Predictions of a model fitted to DFT for real and hypothetical materials (not calculations).

When GdRbO2 in R-3m, #166 is calculated with ML-DFT (r2SCAN) (remark: without LO-TO splitting), the highest zone-center phonon is 458 cm⁻¹. When Ni2In3 on c-BN(001) is calculated with ML-DFT (r2SCAN), the interface energy is 5.0 J/m². We ran ML-r2SCAN on a learned potential's paths on diffusion of interstitial H in NdHF10La2 in P21/m, #11 (ion charge: 1, path: the easiest) and found that its migration barrier is 0.3 eV. When Pd(001)/NaCl(001) is calculated with ML-r2SCAN+rVV10 (remark: this method failed a lab check), the work of separation is 0.6 J/m². When AuPt2Ba2 in Immm, #71 is calculated with ML-DFT (r2SCAN), the shear modulus is 23 GPa. We ran ML-r2SCAN+rVV10 on amorphous aluminum barium zirconium oxide (Ba/(Al+Ba+Zr) = 0.36, Zr/(Al+Ba+Zr) = 0.27) (remark: a learned potential made the glass) and found that its Young's modulus is 72 GPa. We ran ML-r2SCAN, quasi-harmonic to first order on Li7Ge24MoN4 in I4/mcm, #140 and found that its mean linear thermal expansion at 300 K by r2SCAN is 12 10⁻⁶/K. We ran an ML model of the study of a defect (r2SCAN+rVV10, against HSE06's band edges, with one trapped carrier's self-interaction removed) on Sn substituting for Mg (SnMg) in Mg2CdSe3 in Cc, #9 (remark: further charges may be stable) and found that its defect's formation energy in mid-gap, under the growth that favours it is 0.8 eV. When P-43m Cu3TaSe4(100) on Pm-3m BaSnO3(100) is calculated with ML-r2SCAN+rVV10 (remark: this method failed a lab check), the work of separation is 1.0 J/m². We ran ML-r2SCAN with HSE06 band edges on Ho substituting for Sr (HoSr) in Mg2SrS3 in P-3m1, #164 (remark: further charges may be stable; 4f levels left out) and found that its transition level above valence band (+1/0) is 3.3 eV. When Cs2SiB4O9 in C2 is calculated with ML-DFT (r2SCAN), the electron effective mass is 0.5 electron masses. When Tl2TiO5 in C2/c is calculated with ML-r2SCAN+rVV10, the electron effective mass is 0.3 electron masses. We ran ML-DFT (r2SCAN) on the (211) surface of Mg2Sc3N in P4132, #213 and found that its surface energy is 1.3 J/m². We ran ML-DFT (r2SCAN) on Hg3Hf2F10 in Pmc21, #26 and found that its electron effective mass is 0.7 electron masses. We ran ML-DFT (r2SCAN) on magnesium in ruthenium at 450 K and found that its free energy of segregation to grain boundaries is -0.6 eV. We ran an ML model of a dielectric-dependent hybrid + spin-orbit coupling on PbZr0.25Ti0.75O3/SrHfO3 on NdScO3(001) (remark: this method failed a lab check) and found that its hole barrier from the first layer into the second is 1.4 eV. When C3H7BaN3O3S3 in P21/c, #14 is calculated with ML-r2SCAN+rVV10, the hole mass is 5 m_e. We ran ML-hybrid DFT (HSE06) on CaTl2Te2 in Ibam, #72 and found that its predicted band gap is 1.5 eV. We ran ML-r2SCAN with HSE06's shift on a-ScGeON (38.1 at.% Sc, 4.2 at.% Ge, 41.5 at.% O and 16.1 at.% N) (remark: a learned potential made the glass; this method failed a lab check) and found that its predicted Tauc gap is 3.7 eV. We ran ML-r2SCAN with HSE06 band edges on a RhBi2 contact to Si(110) (remark: this method failed a lab check) and found that its electron barrier is 0.6 eV. When NpUNa2N4 in P2/m, #10 is calculated with ML-DFT (r2SCAN), the mean linear thermal expansion at 300 K is 13 ppm/K. When the (110) surface of MoTa3N2 in P4mm, #99 is calculated with ML-DFT (r2SCAN), the work function is 4.1 eV. We ran ML-DFT (r2SCAN) on Cd3BaO4 in R-3, #148 (temperature: 300) and found that its mean lattice thermal conductivity with one isotope of each element at 300 K by the Boltzmann equation in r2SCAN is 2.3 W/(m K). We ran ML-r2SCAN with HSE06 band edges on a Ba-on-Ge antisite (BaGe) in SnBa3Ge3Se in Fmm2, #42 (defect formation energy minimized over growth conditions) (remark: further charges may be stable) and found that its formation energy with Fermi level in mid gap is 2.3 eV. We ran ML-DFT (r2SCAN) on amorphous SiO2/HfO2 with an oxide layer of 75% Te and 25% Tc (remark: a learned potential made the glass; this method failed a lab check; the HfO2 is largely crystalline) and found that its threshold shift is -0.67 V. We ran ML-r2SCAN+rVV10 on Ga5Sb4P in C2221, #20 and found that its formation energy is -0.2 eV per atom. We ran ML-r2SCAN+rVV10 on FeAg4TeSe4 in P3m1 and found that its shear modulus is 8 GPa. We ran ML-DFT (r2SCAN) on the (010) surface of PtAlTi5Tb2 in Cm, #8 and found that its work function is 3.6 eV. We ran ML-DFT (r2SCAN) on Zn4Rh5N in P4/mmm and found that its predicted band gap is 0.0 eV. We ran ML-hybrid DFT (HSE06) on dibismuth trisulfate in R-3c, #167 and found that its predicted band gap is 5.6 eV. We ran ML-hybrid DFT (HSE06) on BiBTeO6 in P312 and found that its electronic permittivity is 4.2. When the (100) surface of Fe5Re12Ge5Ru8 in Pca21, #29 is calculated with ML-DFT (r2SCAN), the work function is 4.8 eV.